According to ML-r²SCAN with hybrid band edges, a-Ge0.5Ta0.5O1.37N0.59/GaN (remark: a learned potential made the glass; this method failed a lab check) has a ΔEc (Ge0.5Ta0.5O1.37N0.59 relative to GaN) of 0.93 eV.

At the ML-r²SCAN+rVV10 with HSE06 band edges level, R3m GeTe(11-20) on Fd-3m Gd2Sn2O7(110) (remark: 4f levels left out) shows a hole barrier from GeTe into Gd2Sn2O7 of 3.32 eV.

At the ML-DFT (r2SCAN) level, Ca2ZnIr3Ge4 in P-4m2, tetragonal shows a bare plasma frequency ωpl of 4.30 eV.

At the ML-DFT (r2SCAN) level, La2Nb5AlNi2C3 in P2/c shows a bare plasma frequency ωpl of 2.21 eV.